A fitted model's guesses for materials that may not exist (not simulated directly).

| Crystal | Symmetry | Method | Reflectance (550 nm) [%] |
|---|---|---|---|
| ScTcGe2 | Immm | ML-r2SCAN meta-GGA | 48.5 |
| Y5Ir2Si2 | Cmce | ML-r2SCAN meta-GGA | 48.3 |
| Ba5B3N6 | Im-3m | ML-r2SCAN+rVV10 | 10.5 |
| NiGa2Pt6 | Immm | ML-r2SCAN meta-GGA | 61.5 |
| Ca2YTiAl2C2 | Pm | ML-r2SCAN meta-GGA | 44.9 |
| MgMoIr6 | P4/mmm | ML-r2SCAN meta-GGA | 68.5 |
| Sr2AuAg4Sn3 | P-4m2 | ML-r2SCAN meta-GGA | 59.5 |
| LaSrGa2Si2 | P-3m1 | ML-r2SCAN meta-GGA | 42.5 |
| MnRuGe | P-62m | ML-r2SCAN meta-GGA | 51.1 |
| ZrNi2Al5 | I4/mmm | ML-r2SCAN meta-GGA | 50.8 |
| V4Cu | R-3m | ML-r2SCAN meta-GGA | 56.2 |
| YIn3Ru2O12 | Immm | ML-r2SCAN meta-GGA | 27.2 |
| LiCuZnAl | Cm | ML-r2SCAN meta-GGA | 49.1 |
| Ba2ScPt4Sn3 | P-4m2 | ML-r2SCAN meta-GGA | 47.2 |
| Ge5Au2Si2 | Cmce | ML-r2SCAN meta-GGA | 58.8 |
| La2Sc2CBi2 | I4/mmm | ML-r2SCAN meta-GGA | 36.9 |